formula; symmetry; system; method; ionization potential [eV]
GeSiS3; P21/c; (10-1) face; ML-r2SCAN+rVV10; 5.98
Cs6CdGeSb4; P21/m; (102) surface; ML-r2SCAN; 2.32
La(IO3)3; P63; (10-10) face; ML-r2SCAN; 7.39
In2O3; Ia-3; (111) surface; ML-r2SCAN+rVV10; 6.50
C2H9BKN; P21/c; (11-1) surface; ML-r2SCAN; 5.13
Cu2Sc2O5; I41/amd; (116) face; ML-r2SCAN; 5.21
ZnGa2TiO6; I212121; (012) face; ML-r2SCAN; 6.89
Na2Sr4Ca7Si4S14; P-3m1; (0001) face; ML-r2SCAN+rVV10; 2.36
RbLi3Se2; P-3m1; (10-10) face; ML-r2SCAN+rVV10; 3.71
NaLiGe2N2; Pmc21; (010) surface; ML-r2SCAN+rVV10; 3.47
Sr3Zr2O5Se2; Cmc21; (100) face; ML-r2SCAN; 5.89
Bi8S2I3Br3O8; P4/nmm; (112) face; ML-r2SCAN+rVV10; 5.46